Estimates for ideal, clean interfaces

{"compound": "ThP(100) [Fm-3m]/KErTe2(10-14) [R-3m] interface", "method": "ML-estimated r2SCAN+rVV10", "remark": "this method failed a lab check: work of separation", "work of separation W_sep [J m⁻²]": 0.77}
{"compound": "SrMg2Sb2(10-11) [P-3m1]/PbS(111) [Fm-3m] interface", "method": "ML-estimated r2SCAN+rVV10", "work of separation W_sep [J m⁻²]": 0.49}
{"compound": "ZrGe(001) [Pnma]/Ni3Sn4(100) [C2/m] interface", "method": "ML-estimated r2SCAN+rVV10", "work of separation W_sep [J m⁻²]": 2.65}
{"compound": "ScRh3(111) [Pm-3m]/Li2Te(111) [Fm-3m] interface", "method": "ML-estimated r2SCAN+rVV10", "remark": "this method failed a lab check: work of separation", "work of separation W_sep [J m⁻²]": 1.09}
{"compound": "Os(0001) [P63/mmc]/TbN(100) [Fm-3m] interface", "method": "ML-estimated r2SCAN+rVV10", "remark": "this method failed a lab check: work of separation", "work of separation W_sep [J m⁻²]": 2.55}
{"compound": "SrGa4(103) [I4/mmm]/MgGeAs2(110) [I-42d] interface", "method": "ML-estimated r2SCAN+rVV10", "remark": "this method failed a lab check: work of separation", "work of separation W_sep [J m⁻²]": 1}
{"compound": "TbMg(100) [Pm-3m]/Si(100) [Fd-3m] interface", "method": "ML-estimated r2SCAN+rVV10", "remark": "this method failed a lab check: work of separation", "work of separation W_sep [J m⁻²]": 3.54}
{"compound": "CoAl(110) [Pm-3m]/SrIn2P2(0001) [P63/mmc] interface", "method": "ML-estimated r2SCAN+rVV10", "remark": "this method failed a lab check: work of separation", "work of separation W_sep [J m⁻²]": 2.26}
{"compound": "P6/mmm ScB2(0001) on Fm-3m Rb2Se(111)", "method": "ML-estimated r2SCAN+rVV10", "remark": "this method failed a lab check: work of separation", "work of separation W_sep [J m⁻²]": 0.59}
{"compound": "Ge2As2Te5(0001) [P-3m1]/XeF3(10-1) [P21/c] interface", "method": "ML-estimated r2SCAN+rVV10", "work of separation W_sep [J m⁻²]": 0.78}
{"compound": "Al(100) [Fm-3m]/Pt2Si(100) [I4/mmm] interface", "method": "ML-estimated r2SCAN+rVV10", "work of separation W_sep [J m⁻²]": 3.09}
{"compound": "Ta3N5(001) [Cmcm]/Te2O5(001) [P21] interface", "method": "ML-estimated r2SCAN+rVV10", "work of separation W_sep [J m⁻²]": 1.29}